Neural-network predictions for possibly hypothetical materials (not calculations):

[ML-DFT (r2SCAN)] BaZnGa2N2 (space group P4mm, no. 99): Poisson's ratio (μ) = 0.280
[ML-r²SCAN+U] Li2Mn3Zn4CoF19 (space group Pccm, no. 49): bulk modulus (K) = 89 GPa
[ML-r²SCAN+rVV10 shifted to the HSE06 gap] RbSrPS4 (space group Pnma, no. 62): Δn(λ → ∞) = 0.034
[ML-DFT (r2SCAN)] Sr2MnCo3Si2Ni8 (space group P3m1): lowest plasma frequency ωp = 1.24 eV